Estimates from a network trained on simulations for materials that may not exist:

[ML-r²SCAN+rVV10] TiN(001)–NbB(010) interface (remark: this method failed a lab check): work of separation = 2.78 J/m²
[ML-HSE06 hybrid DFT] As1 F2 N1 (space group Cmc21), (100) slab, from the bulk band edges: ionization energy = 8.93 eV